Machine-learning estimates for possibly hypothetical materials (not simulated directly).

[an ML model of a dielectric-dependent hybrid + SOC] junction between NaNbO3 and LaAl0.5Sc0.5O3, coherently strained to (001)-oriented KNbO3 (remark: this method failed a lab check): Ev(NaNbO3) - Ev(LaAl0.5Sc0.5O3) = 0.17 eV